Machine-learning estimates, not calculations

We ran estimated HSE06 on Cl on S's site next to interstitial Cr in bulk 2H-MoS2 (remark: shallow levels aren't counted) and found that its thermodynamic +2/+1 level above the valence band is 0.39 eV. We ran estimated HSE06 on the H_i-Mn_i pair in tetragonal SrTiO3 (remark: shallow levels aren't counted) and found that its thermodynamic +3/+2 level above the valence band is 2.13 eV. When a nearest-neighbor pair of interstitial O and C at an O site in alpha-quartz SiO2 (P3221) is calculated with ML-estimated HSE06, the binding energy when E_F lies at mid-gap is 4.55 eV. When interstitial Co carrying total charge +2 in Cu2O (Pn-3m) (cuprite) is calculated with ML-estimated r2SCAN, the migration enthalpy is 0.56 eV. When the nearest-neighbour configuration of the P-on-C substitution and a single Ca atom replacing C in 4H-SiC is calculated with surrogate HSE06, the pair binding energy (Ca_C(0) + P_C(+1) → Ca_C–P_C(+1)) is 0.34 eV. When the 1NN complex of Ga on the Zr sublattice with the K interstitial in monoclinic ZrO2 is calculated with ML-HSE06, the energy gain upon Ga_Zr(-1) + K_i(+1) → Ga_Zr–K_i(0) is 0.86 eV. We ran ML-predicted HSE06 on a complex of substitutional tin on the silicon sublattice and a Cu_i interstitial in sinoite (Si2N2O) and found that its binding energy of the complex formed via Sn_Si(0) + Cu_i(-1) → Sn_Si–Cu_i(-1) is 2.22 eV. When a complex of arsenic replacing a lanthanum atom and a missing oxygen atom in hexagonal La2O3 is calculated with ML-estimated HSE06 (remark: shallow levels aren't counted), the transition level below conduction band (-2/-3) is 0.86 eV. When the Pd_Ge substitutional defect immediately neighbouring one Sn atom in place of a host Ge atom in germanium is calculated with ML-predicted HSE06, the complex binding energy, Pd_Ge(0) + Sn_Ge(0) → Pd_Ge–Sn_Ge(0) is 0.19 eV. We ran ML-predicted HSE06 on a Te_O substitution paired with a Mn atom at an interstitial site in bixbyite Y2O3 (remark: shallow levels aren't counted) and found that its (+6/+5) level measured from the valence band maximum is 0.41 eV. When a vacant magnesium site beside a Sr_Mg substitution in rock-salt MgO is calculated with estimated HSE06 (remark: shallow levels aren't counted), the position of the +2/+1 level above the VBM is 0.08 eV. We ran estimated r2SCAN on interstitially diffusing S carrying total charge 0 in SnO2 (rutile) and found that its long-range migration barrier is 0.83 eV. When the Sn_Ge-Zn_Ge complex in zinc-blende SiGe (F-43m) (an ordered alloy) is calculated with surrogate HSE06, the pair binding energy at total charge -2 is -0.01 eV. We ran estimated HSE06 on a single Ti atom replacing Be and W substituting for Be side by side in wurtzite BeO and found that its pair binding energy at total charge -4 is 0.87 eV. We ran surrogate r2SCAN on migration of interstitial S in LiTaO3 (R3c) (rhombohedral, charge -2) and found that its migration barrier is 1.14 eV. We ran ML-predicted HSE06 on Hf on Al's site next to S on O's site in θ-Al2O3 (remark: shallow levels aren't counted) and found that its transition level above valence band (+3/+1) is 0.79 eV. When Ga substituting for Zr next to a Se atom occupying an O site in zircon, ZrSiO4 is calculated with ML-estimated HSE06 (remark: shallow levels aren't counted), the -1/-3 thermodynamic level (from VBM) is 6.2 eV. We ran ML-estimated r2SCAN on interstitial Co atoms in the 0 charge state in GaAs (F-43m) (zinc-blende) and found that its kinetic barrier to long-range diffusion is 0.29 eV. When Cd replacing a Ga atom paired with interstitial H in β-Ga2O3 is calculated with estimated HSE06, the complex binding energy, Cd_Ga(0) + H_i(+1) → Cd_Ga–H_i(+1) is 0.34 eV. We ran ML-predicted HSE06 on Be occupying one Hf site and substitutional Ta on the Hf site side by side in HfZrO4 (Pc) (an ordered alloy) and found that its pair binding energy (Be_Hf(-2) + Ta_Hf(0) → Be_Hf–Ta_Hf(-2)) is 0.17 eV. When Hf on B's site next to Zr on B's site in c-BAs is calculated with ML-predicted HSE06, the stabilization energy of the pair in Hf_B(+1) + Zr_B(+1) → Hf_B–Zr_B(+2) is -0.29 eV. We ran ML-estimated HSE06 on Nb on Ti's site next to interstitial Fe in anatase TiO2 and found that its binding energy (positive if they attract) (Nb_Ti(+1) + Fe_i(+2) → Nb_Ti–Fe_i(+3)) is -0.19 eV. When interstitial N next to interstitial Na in wurtzite AlN is calculated with surrogate HSE06, the binding energy when E_F lies at the conduction band's bottom is 2.32 eV. We ran ML-predicted HSE06 on the +1 state of interstitial W atoms in ZnS (F-43m) (zinc-blende) and found that its migration barrier is 1.05 eV.